Properties predicted by machine learning

We ran ML-r²SCAN+rVV10 shifted to the HSE06 gap on In2BrF (P21/m, #11) and found that its refractive-index anisotropy at 589 nm is 1.03.
When La3SnGaS7 (P63, #173) is calculated with ML-r²SCAN shifted to the HSE06 gap, the refractive-index anisotropy at 589 nm is 0.043.